# Output of a DFT surrogate for real and hypothetical materials (not first-principles results)

ML-r2SCAN+D3 run on amorphous Ge31Te52S17 (remark: a learned potential made the glass) finished: formation energy per atom = -0.02 eV atom⁻¹
ML-PBE0 run on InAsO3 (space group R-3, no. 148) finished: total (electronic + ionic) dielectric constant = 7.7
ML-HSE06 run on amorphous As18Te73Se9 (remark: a learned potential made the glass) finished: predicted electronic gap not counting tail states = 1.25 eV
ML-r2SCAN run on Zr2N (space group P42/mnm) finished: direction-averaged coefficient of linear thermal expansion (CLTE) at room temperature = 5.4 ppm/°C
ML-r2SCAN+rVV10 run on amorphous (SiO2)0.629(Ta2O5)0.132(B2O3)0.126(TiO2)0.113 (remark: a learned potential made the glass) finished: mass density ρm = 3.47 g/cm^3
ML-r2SCAN run on CdHgTe2 (010) (space group Pbam, no. 55) finished: r²SCAN adsorption energy of OOH = 4.40 eV
ML-HSE06 run on GaNb3N6 (space group Cm), interstitial N (remark: further charges may be stable) finished: charge-state transition level (0/+1) referenced to the VBM = 1.35 eV
ML-r2SCAN+rVV10 run on Cs4Te3S3 (space group P21/m), (201) surface finished: ionization potential (IP) = 3.84 eV